Surrogate-model predictions

According to ML-estimated DFT-HSE06, Nb on C's site next to interstitial vanadium (V, which isn't a vacancy) in C (Fd-3m) has a binding energy (positive means attraction) for neutral pair from neutral constituents of 3.11 eV.
According to estimated DFT-HSE06, C on La's site next to a vacancy of O in hexagonal La2O3 (P-3m1) has a binding energy (positive means attraction) for Fermi energy at the conduction band edge of 0.73 eV.
At the ML-predicted DFT-HSE06 level, calcium on the gallium site complexed with yttrium on the gallium site in gallium mononitride shows a binding energy (positive means attraction) for neutral pair from neutral constituents of -0.01 eV.